According to ML-HSE06, a (11-2) slab of BaNi2P2O8 [P2_1/c, monoclinic] (from the bulk band edges) has a valence band maximum below the vacuum level of 7.99 eV.
According to ML-HSE06, a (010) slab of cobalt(III) oxide [Pna2_1, orthorhombic] (from the bulk band edges) has a valence band maximum below the vacuum level of 8.05 eV.
According to ML-HSE06, a (103) slab of lanthanum(III) selenide [Fddd, orthorhombic] (from the bulk band edges) has a valence band maximum below the vacuum level of 5.75 eV.
At the ML-r2SCAN level, a (11-20) slab of La6CaSr2O12 [R-3c, rhombohedral] (from the bulk band edges) shows a valence band maximum below the vacuum level of 3.86 eV.
At the ML-HSE06 level, a (102) slab of Zn2Al(PO4)2·4H2O [P2_1/c, monoclinic] (from the bulk band edges) shows a valence band maximum below the vacuum level of 8.03 eV.
According to ML-r2SCAN+U, the (100) surface of CuNiV4O12 [C2] (from the bulk band edges) has a valence band maximum below the vacuum level of 8.21 eV.
At the ML-HSE06 level, a (11-20) slab of calcium pyrovanadate [R-3m, rhombohedral] (from the bulk band edges) shows a valence band maximum below the vacuum level of 7.59 eV.
According to ML-r2SCAN, the (10-1) surface of NaMo2BiO8 [C2/c] (from the bulk band edges) has a valence band maximum below the vacuum level of 7.40 eV.
At the ML-r2SCAN+rVV10 level, a (110) slab of Cd2TeS [I-42d, tetragonal] (from the bulk band edges) shows a valence band maximum below the vacuum level of 5.80 eV.
According to ML-r2SCAN+U, the (010) surface of SrCrAs2O7 [P21/c] (from the bulk band edges) has a valence band maximum below the vacuum level of 4.86 eV.
At the ML-HSE06 level, the (110) surface of Li2Mo6O13 [C2/m] (from the bulk band edges) shows a valence band maximum below the vacuum level of 5.67 eV.
At the ML-HSE06 level, a (101) slab of MgRb2Cl4 [I4/mmm, tetragonal] (from the bulk band edges) shows a valence band maximum below the vacuum level of 7.29 eV.